Estimates from a network trained on simulations for real and hypothetical materials (not calculations):

Task: estimate the ML-DFT (r2SCAN) result for Y2Al4Cu4Sb6Se15S5 in Cmc21 (300 K).
Answer: κ_lat without phonon-isotope scattering 0.73 W/mK

Q: What does ML-r2SCAN+rVV10 give for Ba2GeAs2 in P21/c (300 K)?
A: The κ_lat without phonon-isotope scattering is 1.89 W/mK.

Task: estimate the ML-DFT (r2SCAN) result for Gd6Mg4Zn2O15 in P1.
Answer: isotopically pure average lattice thermal conductivity at 300 K (r2SCAN, BTE) 2.89 W/mK

Q: What does ML-DFT (r2SCAN) give for SrZnGa2S5 in Pna21?
A: The isotopically pure average lattice thermal conductivity at 300 K (r2SCAN, BTE) is 1.31 W/mK.